Within ML-HSE, non-crystalline 76.5SiO2·16.7Y2O3·3.7Ta2O5·3.1Al2O3 (remark: a learned potential made the glass) is found to have an estimated band gap (tail states included) of 5.60 eV.
amorphous Al52Si48 oxynitride with 33% N was studied in ML-r²SCAN (remark: a learned potential made the glass), where its estimated band gap (tail states included) equals 3.46 eV.
Within ML-r2SCAN+D3, non-crystalline Si7As12Te81 (remark: a learned potential made the glass) is found to have an estimated band gap (tail states excluded) of 0.96 eV.
Within ML-r2SCAN+D3, non-crystalline Ge13As11S76 (remark: a learned potential made the glass) is found to have an estimated band gap (tail states excluded) of 2.37 eV.
non-crystalline Ge20Sb14Te66 was studied in ML-HSE (remark: a learned potential made the glass), where its estimated band gap (tail states excluded) equals 1.20 eV.
amorphous Al54Si35Sr11 oxynitride with 12% N was studied in ML-r²SCAN (remark: a learned potential made the glass), where its estimated band gap (tail states included) equals 3.63 eV.
Within ML-r2SCAN+D3, non-crystalline Ge23As12Te32Se33 (remark: a learned potential made the glass) is found to have an estimated band gap (tail states excluded) of 1.24 eV.
Within ML-HSE, amorphous Ge47S6Se34Si13 (remark: a learned potential made the glass) is found to have an estimated band gap (tail states excluded) of 1.74 eV.